Estimates for ideal, clean interfaces

formula  theory  remark  separation work [J m⁻²]
SnSe(010) [Cmcm] on top of BaCu2Se2(100) [Pnma]  estimated r2SCAN+rVV10  -  0.69
Pt2Si(112) [I4/mmm] on top of Li2Te(110) [Fm-3m]  estimated r2SCAN+rVV10  this method failed a lab check: work of separation  1.1
Mg(10-11) [P63/mmc] on top of NbN(10-12) [P-6m2]  estimated r2SCAN+rVV10  -  2.78
HfB2(0001) [P6/mmm] on top of Li2O(111) [Fm-3m]  estimated r2SCAN+rVV10  this method failed a lab check: work of separation  1.79